Estimates, from a fitted model

Table. ML-estimated forbidden gap [eV].
Fe0.828Mn0.092Cr2S4 = 0.97
BaGdAgSe3 = 2.10
Cc Rb3Nb2AsSe10.45S0.55 = 1.45
Cl6HoB3O9 = 4.05
BiRbTe2 = 0.58
Ag2CdSn0.57Ge0.43S4 = 1.98
Mg6SiO8 = 7.63
Na0.95Cs0.05N3 = 5.09
R32 RbZn2TmBr2O3 = 5.24
Cd3P2Se8 = 2.19
Zr0.95Hf0.05TaN3 = 1.63
Hg4InAs3Br3 = 1.69
InNaGeSe4 = 2.33
Ag3NdS3 = 1.79
WGd2O5 = 1.32
Zr4ZnGeN6S2 = 2.39